{"compound": "PrMg2(110) grown on 4H SiC(11-20)", "method": "ML-r2SCAN+rVV10", "remark": "this method failed a lab check", "interface separation energy [J/m^2]": 2.7}